# Properties predicted by machine learning for materials that may not exist

compound & space group & theory & remark & predicted band gap [eV] \\
\hline
CsLaTh$_2$O$_6$ & P2$_1$/m & ML-HSE06 & - & 4.8 \\
Nd6UO12 & R-3 & ML-GW (G0W0 from r2SCAN) & 4f levels left out & 4.3 \\